ML-r2SCAN gives PuCuF2 (space group Cmcm) a splitting between the lowest CB and the next like-spin CB of 0.08 eV.
ML-r²SCAN+U predicts that K2Mg2FeO6 (space group C2/m, #12) has a splitting between the lowest CB and the next like-spin CB of 0.68 eV.
ML-r²SCAN+U gives RbMnZrF7 (space group C2/m) a splitting between the lowest CB and the next like-spin CB of 0.02 eV.
ML-r2SCAN predicts that Na2Pu2O7 (space group C2/c) has a splitting between the lowest CB and the next like-spin CB of 0.07 eV.
ML-r²SCAN+rVV10 gives osmium tetrabromide (space group Pbca, #61) a splitting between the lowest CB and the next like-spin CB of 0.00 eV.
ML-r2SCAN gives RbOs(AsO4)2 (space group P-3, #147) a splitting between the lowest CB and the next like-spin CB of 0.11 eV.
ML-r²SCAN+U+rVV10 gives CeGdMgICl2 (space group C2/c) a splitting between the lowest CB and the next like-spin CB of 0.03 eV.
ML-r²SCAN+U predicts that Cr6Sb4C2N7O14 (space group P-1, #2) has a splitting between the lowest CB and the next like-spin CB of 0.11 eV.
ML-r2SCAN gives K2LiRuBr6 (space group I4/mmm, #139) a splitting between the lowest CB and the next like-spin CB of 1.12 eV.
ML-r²SCAN+U predicts that Mn2Sc2O7 (space group I41/a, #88) has a splitting between the lowest CB and the next like-spin CB of 0.10 eV.
ML-r²SCAN+U predicts that NdMnO4 (space group Ibam, #72) has a splitting between the lowest CB and the next like-spin CB of 0.06 eV.
ML-r2SCAN gives Ac2MnO2Se2 (space group Cmc21, #36) a splitting between the lowest CB and the next like-spin CB of 0.24 eV.
ML-r²SCAN+rVV10 predicts that Na4CuP2S8 (space group P-1, #2) has a splitting between the lowest CB and the next like-spin CB of 1.76 eV.
ML-r2SCAN predicts that SrLu2CuO5 (space group Pnma) has a splitting between the lowest CB and the next like-spin CB of 0.00 eV.
ML-r2SCAN predicts that LiOsF8 (space group P4/nmm, #129) has a splitting between the lowest CB and the next like-spin CB of 0.00 eV.
ML-r²SCAN+U predicts that CuFeSeO6 (space group P21/m, #11) has a splitting between the lowest CB and the next like-spin CB of 0.04 eV.
ML-r²SCAN+U gives Ca2CrF8 (space group P-1, #2) a splitting between the lowest CB and the next like-spin CB of 2.31 eV.
ML-r²SCAN+U predicts that Ba2PaMoO6 (space group I4/m, #87) has a splitting between the lowest CB and the next like-spin CB of 0.04 eV.
ML-r²SCAN+rVV10 gives KNaCe2S4 (space group Cmcm, #63) a splitting between the lowest CB and the next like-spin CB of 0.01 eV.
ML-r²SCAN+U predicts that SrRuVO5 (space group C2/c, #15) has a splitting between the lowest CB and the next like-spin CB of 0.09 eV.
ML-r²SCAN+U predicts that Lu2VO5 (space group I-4) has a splitting between the lowest CB and the next like-spin CB of 0.10 eV.
ML-r²SCAN+U+rVV10 gives RbNiMgCl6 (space group C2) a splitting between the lowest CB and the next like-spin CB of 2.71 eV.
ML-r²SCAN+U predicts that rubidium tetrafluoromanganate(II) (space group I4/mmm, #139) has a splitting between the lowest CB and the next like-spin CB of 1.55 eV.
ML-r²SCAN+U gives FeAl2Rh3O9 (space group P63/mmc, #194) a splitting between the lowest CB and the next like-spin CB of 0.00 eV.
ML-r²SCAN+U predicts that FeCoP2S4O4 (space group C2/c, #15) has a splitting between the lowest CB and the next like-spin CB of 0.01 eV.
ML-r2SCAN gives K2CdNp3O12 (space group C2/c, #15) a splitting between the lowest CB and the next like-spin CB of 0.00 eV.
ML-r2SCAN predicts that La3CuO6 (space group R-3) has a splitting between the lowest CB and the next like-spin CB of 0.00 eV.
ML-r²SCAN+U gives Mg4Ni7O11 (space group P321, #150) a splitting between the lowest CB and the next like-spin CB of 0.04 eV.
ML-r2SCAN gives Ti2ZnIn4NiO12 (space group P-1, #2) a splitting between the lowest CB and the next like-spin CB of 0.40 eV.
ML-r²SCAN+U+rVV10 gives Ge4H8CrO5 (space group P-1, #2) a splitting between the lowest CB and the next like-spin CB of 0.24 eV.
ML-r²SCAN+U gives CoZnMn4O8 (space group P1, #1) a splitting between the lowest CB and the next like-spin CB of 0.35 eV.
ML-r²SCAN+U gives SrCr(TeO4)2 (space group C2/m, #12) a splitting between the lowest CB and the next like-spin CB of 0.87 eV.